Surrogate-model predictions

Crystal  Theory  Remark  Work of separation [J/m²]
P63/mmc NiAs(10-10) on P21/c As2Se3(010)  estimated r2SCAN+rVV10  this method failed a lab check: work of separation  0.3
Ca3BN3(110) [P4/mmm]/Nb2O5(100) [C2/c] interface  estimated r2SCAN+rVV10  -  1.58
Ce(111) in contact with SrF2(110)  estimated r2SCAN+rVV10  this method failed a lab check: a work of adhesion's change between two substrates  0.8
SiTe2(0001) [P-3m1]/Ca3AsN(100) [Pnma] interface  estimated r2SCAN+rVV10  this method failed a lab check: work of separation  0.87
Li(110) [Im-3m]/KTbS2(10-14) [R-3m] interface  estimated r2SCAN+rVV10  this method failed a lab check: work of separation  1
Fm-3m CaS(100) on R-3m NaInSe2(10-14)  estimated r2SCAN+rVV10  -  0.93
NbSe2(0001) [P63/mmc]/V5Si3(101) [I4/mcm] interface  estimated r2SCAN+rVV10  -  2.2
W2C(010) [Pbcn]/ThTe(111) [Pm-3m] interface  estimated r2SCAN+rVV10  -  3.68